Values estimated by a neural network for materials that may not exist.

With ML-DFT-r2SCAN, we obtain for Y(SeO3)Cl (P21/c) a Frohlich coupling strength for holes of 6.

With ML-r2SCAN+rVV10 and r2SCAN, we obtain for ordered Sr<sub>0.2</sub>Ca<sub>0.8</sub>Te (C2/m, monoclinic) a Frohlich coupling strength for holes of 1.3.

With ML-r2SCAN+rVV10 and r2SCAN, we obtain for AgK<sub>2</sub>P (Cmcm, orthorhombic) a Frohlich coupling strength for holes of 2.6.

With ML-DFT-r2SCAN, we obtain for WTmO<sub>4</sub>Cl (P-1, triclinic) a Frohlich coupling strength for holes of 5.

Calculations on Mg<sub>2</sub>CaCl<sub>6</sub> (Fmmm, orthorhombic) with ML-DFT-r2SCAN yield a Frohlich coupling strength for holes of 6.

Calculations on Sr3(BO3)P (P63/mmc) with ML-DFT-r2SCAN yield a Frohlich coupling strength for holes of 5.

With ML-r2SCAN+rVV10 and r2SCAN, we obtain for LaSbTe<sub>3</sub> (R3m, rhombohedral) a Frohlich coupling strength for holes of 1.0.

With ML-r2SCAN+rVV10 and r2SCAN, we obtain for CaTe<sub>2</sub> (Pa-3, cubic) a Frohlich coupling strength for holes of 1.5.

Calculations on VTaTl<sub>6</sub>S<sub>8</sub> (P-4m2, tetragonal) with ML-DFT-r2SCAN yield a Frohlich coupling strength for holes of 2.6.

Calculations on Y<sub>2</sub>TeSe<sub>2</sub> (R-3m, rhombohedral) with ML-r2SCAN+rVV10 and r2SCAN yield a Frohlich coupling strength for holes of 1.3.

With ML-DFT-r2SCAN, we obtain for WSrSiN<sub>4</sub> (P1, triclinic) a Frohlich coupling strength for holes of 4.

With ML-DFT-r2SCAN, we obtain for CeGaCu<sub>2</sub>Se<sub>4</sub> (I-42m, tetragonal) a Frohlich coupling strength for holes of 1.4.

With ML-DFT-r2SCAN, we obtain for WZnCa<sub>2</sub>O<sub>6</sub> (Fm-3m, cubic) a Frohlich coupling strength for holes of 4.

Calculations on BiRaPb<sub>3</sub>O<sub>6</sub> (P1, triclinic) with ML-DFT-r2SCAN yield a Frohlich coupling strength for holes of 3.

With ML-DFT-r2SCAN, we obtain for Pb<sub>2</sub>O<sub>9</sub>P<sub>2</sub> (C2/m, monoclinic) a Frohlich coupling strength for holes of 6.

With ML-DFT-r2SCAN, we obtain for CaZn<sub>3</sub>AsO<sub>6</sub> (R-3, rhombohedral) a Frohlich coupling strength for holes of 5.

With ML-DFT-r2SCAN, we obtain for CdAl3SnAs5 (C222) a Frohlich coupling strength for holes of 0.26.

Calculations on SrBa<sub>2</sub>O<sub>3</sub> (P-3m1, trigonal) with ML-DFT-r2SCAN yield a Frohlich coupling strength for holes of 5.

With ML-DFT-r2SCAN, we obtain for Sr<sub>2</sub>S<sub>3</sub>O<sub>8</sub> (P-1, triclinic) a Frohlich coupling strength for holes of 14.

With ML-r2SCAN+rVV10 and r2SCAN, we obtain for Ag3AsO4 (Pmn21) a Frohlich coupling strength for holes of 3.

With ML-r2SCAN+rVV10 and r2SCAN, we obtain for HgCd<sub>3</sub>SrSe<sub>5</sub> (P-1, triclinic) a Frohlich coupling strength for holes of 1.8.

Calculations on SnCaS<sub>3</sub> (R-3, rhombohedral) with ML-r2SCAN+rVV10 and r2SCAN yield a Frohlich coupling strength for holes of 2.1.

With ML-DFT-r2SCAN, we obtain for SnZrF<sub>6</sub> (P-62c, hexagonal) a Frohlich coupling strength for holes of 8.

With ML-DFT-r2SCAN, we obtain for Mn<sub>2</sub>La<sub>2</sub>O<sub>7</sub> (Fd-3m, cubic) a Frohlich coupling strength for holes of 2.0.